Estimates for ideal, clean interfaces

## HoTe(100)/Y2Si2O7(110)
ML-r2SCAN+rVV10 results
remark: this method failed a lab check: work of separation
work of separation: 0.84 J/m²